Neural-network predictions for materials that may not exist (not simulated directly)

Calculations on a Pt3Si(110)/ε-GaSe(0001) stack with ML-r2SCAN+rVV10 with HSE06 band edges (remark: this method failed a lab check) yield an electron barrier of 0.75 eV.
Calculations on Ba2ScO3Br [I4mm] with ML-r2SCAN yield a mean electron effective mass of 0.63 electron masses.
Calculations on BaZrF6 (barium hexafluorozirconate) [Fm-3m] with ML-r2SCAN yield a mean electron effective mass of 2.9 electron masses.
With ML-r2SCAN, we obtain for SiO2/HfO2 (amorphous, oxide dipole layer with La/V = 75/25) (remark: a learned potential made the glass; this method failed a lab check; the HfO2 is largely crystalline) a threshold shift of -0.502 V.
Calculations on single-layer PtSe2/Ti(0001) with ML-r2SCAN+rVV10 with HSE06 band edges (remark: this method failed a lab check) yield an electron barrier of 1.52 eV.
With ML-PBEsol, we obtain for V4ZnGa3 [P-4m2] a formation energy of -0.18 eV per atom.
Calculations on a TiSi2(010) (Fddd)/RbDyS2(0001) stack with ML-r2SCAN+rVV10 with HSE06 band edges (remark: this method failed a lab check; 4f levels left out) yield an electron barrier of 2.95 eV.
With ML-r2SCAN+U, we obtain for Zr2SnRu3O12 [P3m1] (remark: without LO-TO splitting) a highest zone-center phonon frequency of 761 cm⁻¹.
Calculations on the Zn0.3125Cd0.6875Se/In0.5625Ga0.4375As heterojunction grown on AlAs0.875Sb0.125(001) with ML-HSE06 + SOC (remark: this method failed a lab check) yield an electron barrier from the first layer into the second of -0.03 eV.
With ML-r2SCAN+rVV10 with HSE06 band edges, we obtain for single-layer α-In2Se3 (tetrahedral In down)/Mg(0001) (remark: this method failed a lab check) an electron barrier of 0.07 eV.
With ML-r2SCAN+rVV10, we obtain for ZnF2·2H2O [C2/m] a mean electron effective mass of 0.48 electron masses.
With ML-r2SCAN with HSE06 band edges, we obtain for antisite S on the Te sublattice (S_{Te}) in Ag2Ga2TeS3 [C2] (defect formation energy minimized over growth conditions) (remark: further charges may be stable) a formation energy with Fermi level in mid gap of -0.03 eV.